# Predictions of a model fitted to DFT for materials that may not exist (not calculations)

[ML-r2SCAN+U] CaFeTaO5 [C2/c, No. 15]: predicted minimum direct band gap = 3.10 eV
[ML-HSE06] Ca4P2O [I4/mmm, No. 139]: predicted minimum direct band gap = 2.30 eV